Estimates for ideal, clean interfaces

Crystal; Functional; Remark; W_sep [J/m²]
Ru(10-11) (P63/mmc) deposited on CoSn(10-10) (P6/mmm); estimated r2SCAN+rVV10; -; 3.83
Cu3Sn(001) (Pmmn) deposited on Nb2Se(001) (C2/m); estimated r2SCAN+rVV10; -; 1.15
I4/mcm W2B(101) on Pnma CaTiO3(001); estimated r2SCAN+rVV10; this method failed a lab check: work of separation; 2.31
CuAu3(111) (Pm-3m) deposited on Bi(01-12) (R-3m); estimated r2SCAN+rVV10; -; 1.31
PrPt2(100) (Fd-3m) deposited on Fe(110) (Im-3m); estimated r2SCAN+rVV10; -; 3.61
Mo2B(101) (I4/mcm) deposited on TiRu(110) (Pm-3m); estimated r2SCAN+rVV10; -; 5.05
ScPt(110) (Pm-3m) deposited on La2O3(110) (Ia-3); estimated r2SCAN+rVV10; this method failed a lab check: work of separation; 1.4
NbGa3(112) (I4/mmm) deposited on CuAu(001) (P4/mmm); estimated r2SCAN+rVV10; -; 3.07
TaB(010) (Cmcm) deposited on W(100) (Im-3m); estimated r2SCAN+rVV10; -; 8.7
Au(001) deposited on Sc-terminated ScB2(0001); estimated r2SCAN+rVV10; this method has passed no lab check, and failed one on pairs that react; 3.88
Pm-3m ScAl3(100) on P63/mmc Sr(10-11); estimated r2SCAN+rVV10; -; 1.63
R-3m SrSn2As2(0001) on Pm-3m RuAl(100); estimated r2SCAN+rVV10; -; 2.7
ThN(110) (Fm-3m) deposited on Ni2Si(001) (Pnma); estimated r2SCAN+rVV10; -; 3.9
R-3c TeO3(10-11) on Fm-3m SrTe(100); estimated r2SCAN+rVV10; -; 1.64
P63/mmc VP(10-10) on P6/mmm TaB2(0001); estimated r2SCAN+rVV10; -; 3.88
Ti(0001) on InTaO4(010) (wolframite structure); estimated r2SCAN+rVV10; this method failed a lab check: a work of adhesion's change between two substrates; 3.83